Wherever a method is named below, the value is a machine-learned estimate of what it would give, not a calculation or measurement. Some random noise has been added.

Checked the ML-estimated r2SCAN+rVV10 relaxed work of separation (cost per unit area of detaching the film, with the impurity on the more favourable face) for a layer of Rh(111) on a substrate of rhombohedral perovskite-type LaAlO3(10-14) with Mg impurities at 6.6e14 cm⁻² sandwiched between them (remark: this method failed a lab check: a work of adhesion's change between two substrates) and got 1.52 J/m2.
For K(110) bonded to Ti-ended Ti2AlN(0001) (211 MAX structure) with B at 0.50 monolayer coverage in between (remark: not checked against measurements), we find the ML-estimated r2SCAN work of separation (relaxed, with the impurity staying on whichever surface gives the lower energy) to be 0.94 J/m².
Method: ML-estimated r2SCAN+rVV10; property: relaxed film-substrate work of separation; structure: the TiN(001)/MnP-type PtSi(011) stack with S at 10.3 atoms per nm² between the layers (remark: this method has passed no lab check, and failed one on pairs that react); value: 1.4 J/m2.
System: Cu(111) on BaO-ended cubic perovskite-type BaZrO3(001) with 2/3 ML of C where the two meet (remark: not checked against measurements); functional: ML-estimated r2SCAN; relaxed separation work (lower of the values for leaving the impurity on the film or on the substrate): 0.8 J/m².
Question: For the W(110)/AlF3(01-12) (rhombohedral trifluoride structure) boundary decorated with N impurities at 2.8e14 cm⁻² (remark: not checked against measurements), what is the work of separation after relaxation in ML-estimated r2SCAN? Answer: 0.6 J/m2.
For the Ag(111)/Mn5Si3-type Ti5Si3(10-10) interface after the addition of 2.6 S atoms per square nanometre (remark: this method has passed no lab check, and failed one on pairs that react), the relaxed work of separation (cost per unit area of detaching the film, with the impurity on the more favourable face) at the ML-estimated r2SCAN+rVV10 level of theory is 1.7 J/m².
For Pb(001)/calcium hexaboride-type LaB6(111) with a sheet density of 2.7e14 B atoms per cm² between film and substrate (remark: not checked against measurements), we find the ML-estimated r2SCAN relaxed work of separation to be 0.7 J/m2.
Question: For a layer of RuAl(110) on a substrate of β-YF3-type YF3(001) with 5.7 atoms of O per square nanometre sandwiched between them (remark: not checked against measurements), what is the relaxed work of separation in ML-estimated r2SCAN? Answer: about 0.9 J/m².
Within the ML-estimated r2SCAN approximation, the relaxed separation work (lower of the values for leaving the impurity on the film or on the substrate) for the Ir(111)/wurtzite-type ZnO(10-10) interface with 8.0e14 atoms/cm² of N (remark: not checked against measurements) takes the value about 0.20 J/m².
[ML-estimated r2SCAN+rVV10] The relaxed separation energy per unit area for the Ni(111)/β-gallia-type Al2O3(100) boundary decorated with 1.2e15 atoms/cm² of F (remark: this method failed a lab check: a work of adhesion's change between two substrates) is 0.73 J/m2.
Density functional theory with ML-estimated r2SCAN puts the work of separation after relaxation for the Rh(001)-on-bixbyite-type Sc2O3(110) interface carrying Ti at 7.3 atoms per nm² (remark: not checked against measurements) at 2.30 J/m2.
For an overlayer of Os(0001) on W-ended WC(0001) (tungsten carbide structure) with 8.0 H atoms per square nanometre at the buried interface (remark: this method has passed no lab check, and failed one on pairs that react), the relaxed work of adhesion expected from ML-estimated r2SCAN+rVV10 is 4.3 J/m2.
What does ML-estimated r2SCAN+rVV10 give for the work of adhesion (energy per area to part the interface into relaxed surfaces, leaving the impurity where the energy is lower) of Tl(0001) deposited over an amount of O equivalent to 0.89 ML on Ti-ended Ti2AlN(0001) (211 MAX structure) (remark: this method has passed no lab check, and failed one on pairs that react)? about 0.81 J/m2.
Property: relaxed work of separation; system: TiAl(101) on polar orthorhombic hafnia-type HfO2(110) with 0.45 ML of H where the two meet (remark: this method failed a lab check: a work of adhesion's change between two substrates); ML-estimated r2SCAN+rVV10 value: 1.4 J/m².
The ML-estimated r2SCAN functional places the relaxed work of adhesion for a layer of Ca(001) on a substrate of ReB2(11-20) (rhenium diboride structure) with 9.8e14 S atoms per square centimetre sandwiched between them (remark: not checked against measurements) at 0.1 J/m².
What does ML-estimated r2SCAN give for the work of separation of In2O3(110) (bixbyite structure) coated with Au(001), with Mg at an areal density of 11.0 nm^-2 at the boundary (remark: not checked against measurements)? 1.9 J/m2.
